# Learned estimates of DFT results (not calculations)

ML-DFT-r2SCAN predicts that non-crystalline Hf0.75B0.25O1.875 (remark: a learned potential made the glass) has a zero-frequency dielectric constant of 15.4.
ML-r²SCAN+rVV10 with HSE06 band edges predicts that PtCoO2(0001) on a TiPtSn(110) substrate (remark: this method failed a lab check) has an n-SBH of 0.88 eV.
ML-r²SCAN+rVV10 predicts that K3Ba2PaTe6 in C2/m has a hole effective mass of 2.51 m₀.
ML-r²SCAN+rVV10 predicts that amorphous Te35Zn32W33 oxide (remark: a learned potential made the glass) has an energy of formation of -1.75 eV/atom.
ML-DFT-r2SCAN predicts that MgZnSnO4 in P21 (at 300 kelvin) has a κ_lat without phonon-isotope scattering of 13.0 W m⁻¹ K⁻¹.
ML-r²SCAN+rVV10 with HSE06 band edges predicts that TiC(100) on a GeSe(001) substrate (remark: this method failed a lab check) has an n-SBH of 1.02 eV.
ML-DFT-HSE06 gives In2WO4 in C2 a predicted band gap of 1.57 eV.
ML-r²SCAN with HSE06 band edges gives VPt3 in contact with Ga2AsSb(001) (remark: this method failed a lab check) an n-SBH of 0.20 eV.